Neural-network predictions (not simulated directly)

* BaCd₂Hf₂O₇ (barium cadmium hafnium oxide) (Imm2): ML-r2SCAN (remark: without LO-TO splitting) top zone-centre optical mode 733 cm⁻¹